## ZrN(100) [Fm-3m] contact on Bi<sub>2</sub>O<sub>2</sub>Se(103) [I4/mmm]
ML-r2SCAN+rVV10 with HSE06 band edges results
remark: this method failed a lab check
electron barrier: -0.70 eV

## Ho(10-10) [P6<sub>3</sub>/mmc] contact on Ga<sub>2</sub>AsP(100) [P-4m2] [zincblende (110)]
ML-r2SCAN+rVV10 with HSE06 band edges results
remark: this method failed a lab check; 4f levels left out
electron barrier: 0.95 eV

## PdSi(011) [Pnma] contact on GeTe(11-20) [R3m]
ML-r2SCAN+rVV10 with HSE06 band edges results
remark: this method failed a lab check
electron barrier: 0.59 eV

## Fm-3m Cu(111) on R-3c IrF3(01-12), fit 2
ML-r2SCAN+rVV10 with HSE06 band edges results
remark: this method failed a lab check
electron barrier: 2.29 eV

## HfSi(001) [Pnma] contact on LiBr(100) [Fm-3m]
ML-r2SCAN+rVV10 with HSE06 band edges results
remark: this method failed a lab check
electron barrier: 2.48 eV

## P-6m2 WC(10-10) on Fm-3m SrO(100)
ML-r2SCAN+rVV10 with HSE06 band edges results
remark: this method failed a lab check
electron barrier: 3.84 eV

## Im-3m Fe(110) on R-3m CdCN2(01-12)
ML-r2SCAN+rVV10 with HSE06 band edges results
remark: this method failed a lab check
electron barrier: 1.58 eV

## Fm-3m Au(110) on R-3m RbSmO2(0001)
ML-r2SCAN+rVV10 with HSE06 band edges results
remark: this method failed a lab check; 4f levels left out
electron barrier: 4.25 eV

## Pm-3m TiIr3(100) on I-42d ZnSnSb2(110)
ML-r2SCAN+rVV10 with HSE06 band edges results
remark: this method failed a lab check
electron barrier: 0.23 eV

## TaN(10-10) [P-6m2] contact on MgS(100) [Fm-3m]
ML-r2SCAN+rVV10 with HSE06 band edges results
remark: this method failed a lab check
electron barrier: 3.00 eV

## V<sub>3</sub>Sn(100) [Pm-3n] contact on BN(0001) [P6<sub>3</sub>/mmc]
ML-r2SCAN+rVV10 with HSE06 band edges results
remark: this method failed a lab check
electron barrier: 2.02 eV

## Nb<sub>4</sub>O<sub>5</sub>(201) [P4<sub>2</sub>/nmc] contact on HfZrO<sub>4</sub>(101) [P-1] [baddeleyite (-101)]
ML-r2SCAN+rVV10 with HSE06 band edges results
remark: this method failed a lab check
electron barrier: 1.34 eV

## Zr<sub>3</sub>Te(110) [I-4] contact on Na<sub>2</sub>Te(110) [Fm-3m]
ML-r2SCAN+rVV10 with HSE06 band edges results
remark: this method failed a lab check
electron barrier: 0.35 eV

## Fe(111) [Im-3m] contact on LiO(10-10) [P6<sub>3</sub>/mmc]
ML-r2SCAN+rVV10 with HSE06 band edges results
remark: this method failed a lab check
electron barrier: 2.46 eV

## PdAs<sub>2</sub>(111) [Pa-3] contact on CaO(100) [Fm-3m]
ML-r2SCAN+rVV10 with HSE06 band edges results
remark: this method failed a lab check
electron barrier: 2.50 eV

## BaNiO3(10-10) [P63/mmc] contacted by In(001) [I4/mmm]
ML-r2SCAN+rVV10 with HSE06 band edges results
remark: this method failed a lab check
electron barrier: 0.55 eV